{"compound": "Cs3Zn2Br9", "space_group": "P-3m1", "method": "ML-r2SCAN shifted to the HSE06 gap", "direct absorption at 589 nm [per μm]": 10.0}
{"compound": "Ho3Mn4Si12", "space_group": "Cmce", "method": "ML-r2SCAN meta-GGA", "cohesive energy [eV/atom]": 4.72}
{"compound": "K2Pt4GaAl", "space_group": "I-4", "method": "ML-r2SCAN meta-GGA", "permittivity at 633 nm (ε1)": -0.6}
{"compound": "AgMg2FeSe4", "space_group": "I-42m", "method": "ML-r2SCAN and r2SCAN+rVV10", "ionic permittivity": 2.34}